Estimated by a model fitted to DFT

With ML-HSE06, we obtain for a defect pair of phosphorus on the hafnium site and niobium on the hafnium site in baddeleyite-type HfO<sub>2</sub> (remark: shallow levels aren't counted) a double donor level (+2/+1) above E<sub>v</sub> of 3.82 eV.